Machine-learning estimates, not calculations

We ran ML-hybrid DFT (HSE06) on the As$_\text{O}$–Sc$_\text{Hf}$ pair in monoclinic HfO$_{2}$ and found that its association energy (positive means attraction) for (As$_\text{O}$–Sc$_\text{Hf}$)$^{2-}$ from As$_\text{O}^{-}$ + Sc$_\text{Hf}^{-}$ is -0.12 eV.
We ran surrogate hybrid DFT (HSE06) on the Cl$_\text{As}$–La$_\text{Ga}$ pair in ZB GaAs and found that its association energy (positive means attraction) for (Cl$_\text{As}$–La$_\text{Ga}$)$^{0}$ from Cl$_\text{As}^{0}$ + La$_\text{Ga}^{0}$ is 0.71 eV.
We ran ML-estimated hybrid DFT (HSE06) on the P$_\text{N}$–H$_\text{i}$ pair in wurtzite AlN (remark: shallow levels aren't counted) and found that its (+/-) charge transition level below the CBM is 2.19 eV.
When the Ti$_\text{C}$–C$_\text{i}$ pair in 4H-SiC [P6$_{3}$mc] is calculated with estimated hybrid DFT (HSE06) (remark: shallow levels aren't counted), the (-/2-) charge transition level above the VBM is 2.84 eV.
When the Ca$_\text{Si}$–Ca$_\text{Si}$ pair in alpha-quartz SiO$_{2}$ is calculated with surrogate hybrid DFT (HSE06), the association energy (positive means attraction) for (Ca$_\text{Si}$–Ca$_\text{Si}$)$^{0}$ from Ca$_\text{Si}^{0}$ + Ca$_\text{Si}^{0}$ is 3.8 eV.
When the H$_\text{i}$–Mn$_\text{i}$ pair in cubic diamond (C) is calculated with surrogate hybrid DFT (HSE06), the association energy (positive means attraction) for E$_{F}$ = E$_{v}$ + E$_{g}$/2 is 2.88 eV.
We ran ML-hybrid DFT (HSE06) on the Sn$_\text{Ga}$–O$_\text{i}$ pair in wurtzite GaN [P6$_{3}$mc] (remark: shallow levels aren't counted) and found that its (+/-) charge transition level above the VBM is 2.06 eV.
When the F$_\text{O}$–Nb$_\text{Ge}$ pair in hexagonal GeO$_{2}$ is calculated with ML-estimated hybrid DFT (HSE06), the association energy (positive means attraction) for (F$_\text{O}$–Nb$_\text{Ge}$)$^{2+}$ from F$_\text{O}^{+}$ + Nb$_\text{Ge}^{+}$ is -0.42 eV.
We ran ML-predicted hybrid DFT (HSE06) on Na on Ga's site next to interstitial Cu in beta-Ga2O3 [C2/m] (remark: shallow levels aren't counted) and found that its (0/-) charge transition level above the VBM is 2.77 eV.
We ran ML-estimated hybrid DFT (HSE06) on the Hf$_\text{Al}$–Mo$_\text{Al}$ pair in alpha-Al$_{2}$O$_{3}$ [R$\bar{3}$c] and found that its association energy (positive means attraction) for neutral pair from neutral constituents is 1.91 eV.
When the F$_\text{O}$–O$_\text{i}$ pair in monoclinic ZrO$_{2}$ is calculated with ML-hybrid DFT (HSE06), the association energy (positive means attraction) for (F$_\text{O}$–O$_\text{i}$)$^{2+}$ from F$_\text{O}^{+}$ + O$_\text{i}^{+}$ is -0.15 eV.
When the In$_\text{Si}$–Ti$_\text{Si}$ pair in c-Si is calculated with surrogate hybrid DFT (HSE06), the association energy (positive means attraction) for (In$_\text{Si}$–Ti$_\text{Si}$)$^{+}$ from In$_\text{Si}^{0}$ + Ti$_\text{Si}^{0}$ + h⁺ is 0.5 eV.
We ran estimated hybrid DFT (HSE06) on the P$_\text{O}$–Y$_\text{In}$ pair in monoclinic InGaZnO$_{4}$ [P2/m] (ordered alloy phase) and found that its association energy (positive means attraction) for n-type limit, E$_{F}$ = E$_{c}$ is -0.18 eV.
We ran estimated hybrid DFT (HSE06) on Be on In's site next to Hf on In's site in bixbyite In2O3 [Ia-3] (remark: shallow levels aren't counted) and found that its (+/0) charge transition level above the VBM is 0.82 eV.
We ran ML-predicted DFT (r2SCAN) on S migration by the vacancy mechanism in LiTaO3 [R3c] (rhombohedral, on O's site, paired with a vacancy of O, charge 0) and found that its migration barrier is 3.46 eV.
We ran surrogate hybrid DFT (HSE06) on Ti on Zn's site next to interstitial H in wurtzite ZnO [P63mc] and found that its association energy (positive means attraction) for neutral pair from neutral constituents is -0.34 eV.